Estimates, from a fitted model

For each compound: ML-estimated band gap [electron volts]; ML-estimated highest Raman-active frequency [cm⁻¹]
Si0.8Ge0.2SbTe3, 0.59 409
Ho0.95Dy0.05AgO2, 3.60 609
SrLaTe3, 1.15 164
Ba3Na2V2Cl4O7, 3.47 912
Ti2Re0.06P1.94O9, 2.90 1239
Tl0.2Ag1.8Sb4S7, 1.58 328
Li2SiS3, 4.18 583
Hg6Al2SnSe11, 1.25 369
RbNa2I3O9, 4.27 790
Zr3ZnAgAsS9, 1.57 427
Bi0.1Sb1.9S3, 1.58 334
Ir0.67O0.1S1.9, 1.38 531
Fe(ClO3)3, 3.00 1169
Si0.09Ge0.91, 0.81 395
Ge0.95Pb0.05 (Fd-3m), 0.42 295
K6Ta0.68Nb3.32S25, 1.95 530